ML estimates for real and hypothetical materials (not calculations):

- Cu4SiP10 (space group R3m): ML-r2SCAN vibrational Helmholtz energy A_vib at 100 K 49.1 meV atom⁻¹
- SrMgSn (space group P21/c): ML-r2SCAN E-modulus 64 GPa